Surrogate-model predictions

Calculations on P63/mmc Be(0001) on Pm-3m CoAl(110) with ML-r2SCAN+rVV10 yield an interfacial work of separation of 3.92 J/m^2. Calculations on ZrW2 (111) with a Hf2Si (001) overlayer with ML-r2SCAN+rVV10 yield an interfacial work of separation of 4.72 J/m^2.